Read every value below as a machine-learned estimate of what the stated method would give, not as a calculation or measurement. Some random noise has been added.

For a system consisting of interstitial B paired with the S-on-Si substitution at nearest-neighbour distance in SiGe, the ML-estimated HSE06 pair stabilization energy (energy saved by combining two neutral defects into a neutral complex) is 2.57 eV.
Result for Ag(001) deposited over O at 4.0 atoms per nm² on rock salt-type TiN(110) (remark: not checked against measurements), ML-estimated r2SCAN level, work of separation: 0.90 J/m².
Property: interface segregation energy; system: one Hf atom in an interstitial position at an interface site in the amorphous Hf0.7Al0.3O1.59N0.18/SiGe(001) stack (remark: an idealized interface; a learned potential made the glass); ML-estimated r2SCAN value: -4.8 eV.
[ML-estimated r2SCAN+rVV10] The work of separation after relaxation for the interface between Pd(001) and In2O3(110) (bixbyite structure) containing an amount of P equivalent to 1.11 ML (remark: this method failed a lab check: a work of adhesion's change between two substrates) is 1.4 J/m2.
This section concerns V(110) deposited over F at 0.58 monolayer coverage on La2SiO5(-101) (X1 oxyorthosilicate structure) (remark: not checked against measurements), whose work of separation in ML-estimated r2SCAN is 0.68 J/m2.
